According to ML-r2SCAN+rVV10, monolayer ZrS2 on Hf(0001) has an unrelaxed work of separation W_sep of 3.24 J/m^2.